Properties predicted by machine learning for materials that may not exist

Ca<sub>3</sub>Cu<sub>4</sub>Sn<sub>4</sub> (C2/m, No. 12) by ML-r²SCAN → estimated band gap 0.00 eV
Fe<sub>7</sub>Ge<sub>6</sub>La<sub>5</sub>Mn<sub>4</sub>Si (Immm, No. 71) by ML-r²SCAN → estimated band gap 0.00 eV
FeN<sub>3</sub>Pr<sub>4</sub>Sb<sub>2</sub> (P3m1, No. 156) by ML-r²SCAN (remark: 4f levels left out) → estimated band gap 0.00 eV
BaPtFe2O6 (Ibca) by ML-r²SCAN+U → estimated band gap 1.58 eV
InScZr<sub>2</sub> (P2<sub>1</sub>/m, No. 11) by ML-r²SCAN → estimated band gap 0.00 eV
Al<sub>8</sub>Si (C2/m, No. 12) by ML-revTPSS → estimated band gap 0.00 eV
C<sub>28</sub>H<sub>32</sub>Br<sub>2</sub>CuN<sub>8</sub>O<sub>2</sub> (P-1, No. 2) by ML-r²SCAN+rVV10 → estimated band gap 1.52 eV
Ba<sub>4</sub>HfSb<sub>4</sub> (P-1, No. 2) by ML-r²SCAN → estimated band gap 1.08 eV